Rough figures, taken from calculations and perturbed at random

## Ti in P6₃/mmc, diffusion of the Pt_Ti-Va_Ti complex, hcp
approximate DFT-r2SCAN results
migration barrier in the (0 0 1) plane: 0.54 eV

## ZnTe in F-43m, diffusion of the P_Te-Va_Te complex, zinc-blende, -1 charge state
approximate DFT-r2SCAN results
3D migration barrier: 2.13 eV